None of the values below was calculated or measured; each is a machine-learned estimate of what the named method would yield. Some random noise has been added.

In the case of a single Zr interstitial where Zr5Si3 meets Ge(110) (remark: an idealized interface), the bulk-to-interface transfer energy (dopant energy at the best interface site minus that in the semiconductor) from ML-estimated DFT-r2SCAN is -2.6 eV.
Within the ML-estimated DFT-r2SCAN approximation, the dopant segregation energy (positive if the dopant prefers the semiconductor interior to every interface site) for an interstitial Hf atom at the interface between ZrGe and Si(111) (remark: an idealized interface) takes the value -2.17 eV.
Q: What is the ML-estimated DFT-r2SCAN segregation energy (final minus initial energy as the dopant leaves the semiconductor interior for the best interface site) for one Al atom in place of a host Si atom at the Si(110) face beneath a layer of V (remark: an idealized interface)? A: -1.6 eV.
ML-estimated DFT-r2SCAN segregation energy (best interface site versus semiconductor bulk, negative values favour pile-up) for S at a site normally held by Si at the interface of Si(100) with an overlayer of amorphous HfSiO4 (remark: an idealized interface; a learned potential made the glass): about -0.71 eV.
If you need the dopant segregation energy for a substitutional Mg atom at the interface between W and Ge(111) (remark: an idealized interface), ML-estimated DFT-r2SCAN gives -2.1 eV.
With ML-estimated DFT-r2SCAN, the dopant segregation energy (positive if the dopant prefers the semiconductor interior to every interface site) for an interface between Pt and SiGe(100) containing the Al_i defect (remark: an idealized interface) is -3.8 eV.
Note on a substitutional Ga atom in the interfacial region of Cr3Si (A15)/Si(100) (remark: an idealized interface): energy of segregation (dopant at the optimal interface site minus dopant in the semiconductor) with ML-estimated DFT-r2SCAN is -1.1 eV.
Our ML-estimated DFT-r2SCAN estimate of the bulk-to-interface segregation energy for the Te_Si substitutional defect at the interface that Si(111) forms with Au3Zn (relaxed from COD 1510522) (remark: an idealized interface) is -1.7 eV.
Next is N on a host lattice site at the interface that SiGe(110) forms with TaMoN (remark: an idealized interface), where ML-estimated DFT-r2SCAN puts the segregation energy (best interface site versus semiconductor bulk, negative values favour pile-up) at -2.3 eV.
The ML-estimated DFT-r2SCAN functional places the segregation energy (energy change on moving the dopant from inside the semiconductor to its most stable interface site) for amorphous Ho0.7Si0.3O1.41N0.16 on Ge(100) with a substitutional Ga atom at the interface (remark: an idealized interface; a learned potential made the glass) at -0.1 eV.
